Estimates for ideal, clean interfaces

crystal & method & remark & result \\
\hline
I41md NbAs(001) on Pm-3m SrTl(100) & surrogate r²SCAN+rVV10 & - & work per unit area to separate the interface into two free surfaces 2 J m⁻² \\
Pm-3m TiRe(111) on I41/amd MoB(001) & surrogate r²SCAN+rVV10 & - & work per unit area to separate the interface into two free surfaces 5 J m⁻² \\
Zr$_3$Si(110)/Zr$_5$Ge$_3$(10$\bar{1}$0) junction & surrogate r²SCAN+rVV10 & - & work per unit area to separate the interface into two free surfaces 3.69 J m⁻² \\
TbHg(100)/BaCu$_2$O$_2$(001) junction & surrogate r²SCAN+rVV10 & this method failed a lab check: work of separation & work per unit area to separate the interface into two free surfaces 2.96 J m⁻² \\
Pm-3m YB6(111) on Cmc21 Ge2ON2(100) & surrogate r²SCAN+rVV10 & this method failed a lab check: work of separation & work per unit area to separate the interface into two free surfaces 2.56 J m⁻² \\
Ti(0001) on TiO2(001) (anatase structure) & surrogate r²SCAN+rVV10 & this method failed a lab check: a work of adhesion's change between two substrates & reversible work per unit area to separate the interface into two free surfaces 3.25 J m⁻² \\
SrZnF$_4$(112)/MgBr$_2$(0001) junction & surrogate r²SCAN+rVV10 & - & work per unit area to separate the interface into two free surfaces 0.24 J m⁻² \\
hexagonal Co(10$\bar{1}$1)/HfSiO$_4$(100) junction & surrogate r²SCAN+rVV10 & this method failed a lab check: work of separation & work per unit area to separate the interface into two free surfaces 0.95 J m⁻² \\